Within ML-r²SCAN, CaZnSn2 [#123] is found to have a rigidity modulus of 20.4 GPa.
Cd(0001)/Si2N2O(010) was studied in ML-r2SCAN+rVV10 (remark: this method failed a lab check), where its work of separation (WoS) equals 1.02 J m⁻².
Within ML-HSE06, InO [R-3m] is found to have an optical permittivity ε_opt of 5.13.
Within ML-r²SCAN, a (30-2) slab of Pb2NpTeO8 [#14] is found to have an ionization energy of 6.03 eV.
31.3Ta2O5·35.8BaO·17.9Ga2O3·14.9GeO2 glass was studied in ML-r2SCAN+rVV10 (remark: a learned potential made the glass), where its formation energy equals -2.79 eV atom⁻¹.
Within ML-r2SCAN+rVV10, a neutral Th-site vacancy (VTh) in YThSe2 [#160] (Th-rich growth conditions) is found to have an E_f of 1.35 eV.
Zn2Ti3O8 [P31c] was studied in ML-r²SCAN, where its hole effective mass equals 3.6 m₀.
Within ML-r²SCAN, a (112) slab of V2Mo3H [#119] is found to have a WF of 3.98 eV.